Machine-learning estimates, not calculations

Hf0.5Zr0.5O2 in hafnia's polar orthorhombic form, with Hf and Zr in alternate (001) planes, Mg at a site normally held by Hf with one Cr atom in an interstitial position as its nearest neighbour by ML-estimated HSE06 → energy lowering upon pairing, Mg_Hf(-2) + Cr_i(-2) → Mg_Hf–Cr_i(-4) -0.29 eV